ML-r²SCAN+rVV10 with HSE06 band edges gives an Au(100) contact to α-In₂Se₃ monolayer (octahedral In down) (remark: this method failed a lab check) an electron barrier of -0.4 eV.

ML-DFT (r2SCAN) gives orthorhombic Ba₂La₂O₅ (Pbam) an energy of formation of -3.3 eV per atom.

ML-DFT (r2SCAN) predicts that a (102̄)-oriented monoclinic La₇Bi₂O₁₂F surface (C2/c) has an ionization potential of 3.4 eV.

ML-DFT (r2SCAN) gives orthorhombic Sr₃Al (Pnma) a shear modulus of 10 GPa.

ML-r²SCAN+rVV10 with HSE06 band edges predicts that Cmc2₁ Ge₂ON₂(110) on a P4₂/mmc PtS(112) substrate has a valence offset (film less substrate) of -1.6 eV.

ML-DFT (r2SCAN) predicts that the antimony–germanium anti-site defect pair in monoclinic NaGeSbO₅ (C2/c) (charge: 0) has an energy to exchange two nearby atoms of 2.0 eV.

ML-DFT (r2SCAN) predicts that a (015)-oriented orthorhombic In₈GaBi₂ surface (Immm) has a surface energy of 0.3 J/m².

ML-r²SCAN+rVV10 predicts that a neutral Na vacancy in Na2GaAlTe4 (I-4) (Na-rich) has a defect formation energy of 2.3 eV.

ML-DFT (r2SCAN) predicts that monoclinic Mn₃PbO₈ (P2₁/c) has a shear modulus of 83 GPa.

ML-DFT (r2SCAN) predicts that monoclinic Ba₃Ag₄Zn₂ (C2/m) has a plasma frequency of 3.5 eV.

ML-r²SCAN+rVV10 predicts that a Fm3̄m NaBr(100)/R3̄m BaGeF₆(011̄2) stack (remark: this method failed a lab check) has a work of separation of 0.3 J/m².

ML-DFT (r2SCAN) predicts that a-In–Al–Hf–O–N (30.5 at.% In, 7.1 at.% Al, 6.6 at.% Hf, 27.9 at.% O and 27.9 at.% N) (remark: a learned potential made the glass) has a static dielectric constant of 19.

ML-r²SCAN+rVV10 gives a neutral S vacancy (V_S) in monoclinic K₂CeSc₂S₆ (C2/m) (sulfur-rich environment) a defect formation energy of 3.0 eV.

ML-r²SCAN with hybrid band edges predicts that the WS₂ monolayer/Lu₀.₉Ca₀.₁O₁.₄₅ interface (remark: a learned potential made the glass; this method failed a lab check) has an electron barrier of 2.9 eV.

ML-r²SCAN+rVV10 gives the (100) surface of FeSe (P42/mnm) a surface energy of 0.4 J/m².

ML-r²SCAN+rVV10 gives orthorhombic TiDySb₂ (Pmma) a shear modulus of 44 GPa.